1. CrTi/amorphous HfO2 gate stack: ML-DFT (r2SCAN) (remark: a learned potential made the glass) unrelaxed W_sep 3.79 J/m2